Predictions of a model fitted to DFT:

formula; theory; density [g cm⁻³]
amorphous As42S58; an ML model of a learned potential; 3.02
amorphous Si51Sr38Y11 oxynitride with 29% N; an ML model of a learned potential; 3.75
amorphous Se66Si21Sb13; an ML model of a learned potential; 3.80
amorphous SiO2-La2O3-Al2O3 (molar ratio 57.1:24.3:18.6); an ML model of a learned potential; 3.98
amorphous As19Ru26Ga17S38; an ML model of a learned potential; 4.32
amorphous Ge18Si25Se57; an ML model of a learned potential; 3.63
amorphous S52Ga23Se21Si4; an ML model of a learned potential; 3.13
amorphous Mg38Si33La18Ti11 oxynitride with 28% N; an ML model of a learned potential; 3.84